Task: estimate the ML-r2SCAN meta-GGA result for LaMg₂TaN₄ in Pmn2₁ (temp. 300 K).
Answer: isotopically pure lattice thermal conductivity 9.3 W/m·K

Q: What does ML-r2SCAN meta-GGA give for Ba₁₂Sr₄Sn₃PbF₄₀ in I4/m (temp. 300 K)?
A: The isotopically pure lattice thermal conductivity is 1.06 W/m·K.

Q: What does ML-r2SCAN+rVV10 give for Mg₃ZnSe₄ in P4̄3m (temp. 300 K)?
A: The isotopically pure lattice thermal conductivity is 16.1 W/m·K.

Q: What does ML-r2SCAN+U give for Zn15CoW8O32 in P1 (at 300 K)?
A: The isotopically pure lattice thermal conductivity is 1.94 W/m·K.

Q: What does ML-r2SCAN meta-GGA give for Na₂Zn₂Si₂O₇ in Ama2 (temp. 300 K)?
A: The isotopically pure lattice thermal conductivity is 2.66 W/m·K.

Task: estimate the ML-r2SCAN+rVV10 result for Cs₃BiP₂ in P3m1 (temperature: 300).
Answer: κL (avg., isotopically pure, 300 K, r2SCAN-BTE) 0.45 W/m·K

Task: estimate the ML-r2SCAN meta-GGA result for TaAsO4 in Pmna.
Answer: κL (avg., isotopically pure, 300 K, r2SCAN-BTE) 4.9 W/m·K

Q: What does ML-r2SCAN+rVV10 give for CaCl₂ in P3̄m1?
A: The κL (avg., isotopically pure, 300 K, r2SCAN-BTE) is 4.6 W/m·K.

Q: What does ML-r2SCAN meta-GGA give for MgSc3HgSb3S11 in P21/c?
A: The κL (avg., isotopically pure, 300 K, r2SCAN-BTE) is 1.17 W/m·K.

Q: What does ML-r2SCAN+rVV10 give for Rb₂PtBr₃Cl in Amm2 (temp. 300 K)?
A: The isotopically pure lattice thermal conductivity is 0.54 W/m·K.

Task: estimate the ML-r2SCAN+rVV10 result for SrAgBiSe₃ in P2₁/m (temp. 300 K).
Answer: isotopically pure lattice thermal conductivity 0.86 W/m·K

Q: What does ML-r2SCAN+rVV10 give for MgSb₂Te₄ in R3̄m (temp. 300 K)?
A: The isotopically pure lattice thermal conductivity is 1.52 W/m·K.

Task: estimate the ML-r2SCAN meta-GGA result for YSi2N3 in Cmcm.
Answer: κL (avg., isotopically pure, 300 K, r2SCAN-BTE) 15.4 W/m·K

Task: estimate the ML-r2SCAN+rVV10 result for Mg₁₀Hg₆Ge₄Te₅Se₁₅ in Cm (temperature: 300).
Answer: κL (avg., isotopically pure, 300 K, r2SCAN-BTE) 0.73 W/m·K

Q: What does ML-r2SCAN meta-GGA give for Cd₂AlSbO₆ in P2₁/c (temp. 300 K)?
A: The isotopically pure lattice thermal conductivity is 4.8 W/m·K.

Q: What does ML-r2SCAN meta-GGA give for La3ScAgAuS8 in P2/m (at 300 K)?
A: The isotopically pure lattice thermal conductivity is 1.35 W/m·K.